Estimates from a network trained on simulations for possibly hypothetical materials:

- triclinic Hg2BiCsBr8 (P-1): ML-r²SCAN+rVV10 shifted to the HSE06 gap real part of the complex refractive index at 589 nm 2.18
- Y2AlCrO6 (P21/c): ML-r²SCAN+U shifted to the HSE06 gap real part of the complex refractive index at 589 nm 2.01
- CsMo3O9 (C2/m): ML-r²SCAN+U shifted to the HSE06 gap real part of the complex refractive index at 589 nm 1.96
- NaFe2F6 (P42nm): ML-r²SCAN+U shifted to the HSE06 gap real part of the complex refractive index at 589 nm 1.55
- La2AgGaS5 (Cmc21): ML-r²SCAN+rVV10 shifted to the HSE06 gap real part of the complex refractive index at 589 nm 2.87
- monoclinic VBaS3 (Cc): ML-r²SCAN shifted to the HSE06 gap real part of the complex refractive index at 589 nm 3.08
- monoclinic Ga2Mg2BeN4 (Cm): ML-r²SCAN shifted to the HSE06 gap real part of the complex refractive index at 589 nm 2.21
- monoclinic GdNa3Br6 (P21/c): ML-r²SCAN+rVV10 shifted to the HSE06 gap real part of the complex refractive index at 589 nm 1.75
- trigonal SrZnS2O8 (P-3m1): ML-r²SCAN shifted to the HSE06 gap real part of the complex refractive index at 589 nm 1.63
- CaFeAsBr (P4/nmm): ML-r²SCAN shifted to the HSE06 gap real part of the complex refractive index at 589 nm 3.74
- rhombohedral IrBiSr2O6 (R-3): ML-r²SCAN shifted to the HSE06 gap real part of the complex refractive index at 589 nm 1.91
- triclinic C9H9ScO2Se (P-1): ML-r²SCAN+rVV10 shifted to the HSE06 gap real part of the complex refractive index at 589 nm 1.94